Estimates for ideal, clean interfaces

Compound & Method & Remark & Result \\
\hline
P21/m Ir4Si5(001) on C2/m Al2O3(100) & estimated r2SCAN+rVV10 & this method failed a lab check: work of separation & work of separation per unit area 0.55 J/m^2 \\
Cr(110) on HfSi(210) (FeB structure) & estimated r2SCAN+rVV10 & this method has passed no lab check, and failed one on pairs that react & interface separation energy 3.67 J/m^2 \\
ZrSe2(0001) on top of CaCl2(110) & estimated r2SCAN+rVV10 & - & work of separation per unit area 0.14 J/m^2 \\
Li(110) on top of cubic C(100) & estimated r2SCAN+rVV10 & this method failed a lab check: work of separation & work of separation per unit area 2.79 J/m^2 \\